{"compound": "oxygen in aluminum at 400 K", "method": "ML-DFT (r2SCAN)", "GB segregation free energy [eV]": -0.37}